Estimates from a network trained on simulations for materials that may not exist (not first-principles results)

formula; symmetry; theory; μ_0M_s [T]
Al₃CrV₄O₁₆; P2/m, No. 10; ML-r2SCAN+U; 0.041
Rb₆Ba₃Mn₂CoF₁₈; Fm3̄m, No. 225; ML-r2SCAN+U; 0.142
Mn₂GaGe; C2/m, No. 12; ML-r2SCAN; 0.004
Th₂Ni₃B₆; Cmmm, No. 65; ML-r2SCAN; 0.022